Values estimated by a neural network for possibly hypothetical materials (not first-principles results):

[ML-r²SCAN] ruthenium indium silicide Ru₂InSi (space group No. 225) (remark: without LO-TO splitting): highest phonon wavenumber at q = 0 (without LO–TO splitting) = 279 cm⁻¹
[ML-r2SCAN+rVV10] Mo2SeS3 (space group R-3), temperature: 300: directionally averaged lattice thermal conductivity κl at 300 K for a monoisotopic composition (Peierls–Boltzmann equation, r2SCAN) = 54 W/(m K)
[ML-r2SCAN with HSE06 band edges] strontium calcium oxide Sr₃CaO₄ (space group No. 65), Ba-for-Ca substitution (remark: further charges may be stable): E(+/0) - E_VBM = 0.5 eV
[ML-r2SCAN+rVV10] monoclinic Cu₂GeSe₃(010) with a cubic MgAu(110) overlayer (remark: this method failed a lab check): work of separation (WoS) = 1.3 J/m²
[ML-r2SCAN+rVV10] monolayer WSi2N4 on Nb(110): unrelaxed W_sep = 0.5 J/m²
[ML-r2SCAN+rVV10 with HSE06 band edges] Os(0001) on LiF(001) (rock salt structure): electron injection barrier = 6.6 eV
[ML-r2SCAN+rVV10] V(110) on top of PdCoO₂(01−12) (delafossite type) (remark: this method failed a lab check): interfacial cleavage energy = 4.4 J/m²
[ML-r²SCAN] crystalline WTi on amorphous HfSiO4 (remark: a learned potential made the glass): rigid work of separation = 2.9 J/m²